Calculated results with some random noise added

[approximate HSE06] In0.5Ga0.5As, with In and Ga in alternate (001) planes (the real alloy is mostly random), missing gallium atom (remark: v_Ga can rearrange into a lower defect): -2/-3 charge-state transition energy above the VBM = 0.52 eV
[approximate HSE06] silicon, complex of an Al_Si substitution and a B_Si substitution (remark: Al_Si–B_Si(0) may not be converged): ε(0/-1) above the valence band maximum = 0 eV
[approximate HSE06] monoclinic ZrO2 (space group P21/c), F interstitial (remark: the host may rearrange around F_i(0); F_i can rearrange into a lower defect): 0/-1 level, VBM-referenced = 1.87 eV
[approximate HSE06] bixbyite In2O3 (space group Ia-3), nearest-neighbor pair of a V_O vacancy and a Sn_In substitution: transition level above valence band (+3/+1) = 2.32 eV
[approximate HSE06] 4H-SiC, nearest-neighbor pair of interstitial carbon and substitutional arsenic on the silicon sublattice: transition level above valence band (0/-1) = 2.24 eV
[approximate HSE06] cubic Y2O3 (space group Ia-3), Ca on Y's site next to F on O's site (remark: a level of Ca_Y–F_O(-1) may be missing): ε(0/-1) above the valence band maximum = 5.42 eV
[approximate HSE06] β-Ga2O3, one Fe atom in place of a host Ga atom and substitutional Li on the Ga site on neighbouring sites: transition level above valence band (+1/0) = 0.77 eV
[approximate HSE06] wurtzite AlN, N_i interstitial: (0/-1) level measured from the valence band maximum = 2.9 eV
[approximate HSE06] monoclinic HfO2, nearest-neighbour configuration of an interstitial O atom and substitutional W on the Hf site (remark: W_Hf–O_i(+2) is lower with its parts further apart): ε(+2/0) referenced to the valence band edge = 1.7 eV
[approximate HSE06] diamond (C), Si on C's site next to Sn on C's site: transition level for +2/+1 relative to the VBM = 1.71 eV
[approximate HSE06] θ-Al2O3, N on O's site next to a vacancy of Al (remark: N_O–v_Al(+2) can rearrange into a lower defect; N_O–v_Al can rearrange into a lower defect): thermodynamic +2/+1 level above the valence band = 1.35 eV
[approximate HSE06] Si2N2O (space group Cmc21), single B atom replacing Si as a nearest neighbour of Al at a site normally held by Si: transition level above valence band (-1/-2) = 2.55 eV
[approximate HSE06] beta-Si3N4, complex of Al in place of one Si atom and substitutional C on the Si sublattice (remark: the host may rearrange around Al_Si–C_Si(+1)): energy of the +1/0 transition above the valence band top = 0.59 eV
[approximate HSE06] HfZrO4 (space group Pc), first-neighbour pair formed by substitutional Sc on the Hf site and one C atom in place of a host O atom, an ordered alloy (remark: the host may rearrange around C_O–Sc_Hf(+3)): transition level above valence band (+3/+2) = 3.18 eV
[approximate HSE06] zinc-blende InP (space group F-43m), In vacancy (remark: v_In can rearrange into a lower defect): thermodynamic charge transition level (-1/-2) from the valence band = 0.36 eV
[approximate HSE06] hafnon, HfSiO4, N on O's site next to Si on Hf's site: transition level above valence band (-1/-2) = 4.68 eV
[approximate HSE06] wurtzite GaN, C_Ga-Li_Ga complex: +1/0 thermodynamic level (from VBM) = -0.17 eV
[approximate HSE06] 2H-MoS2 (space group P63/mmc), 1NN complex of the Ti-on-Mo substitution with O at a site normally held by S: position of the -1/-2 level above the VBM = 0.85 eV